Hf2NH2 (P-3m1) | ML-r2SCAN | room-temperature resistivity 15.6 uOhm cm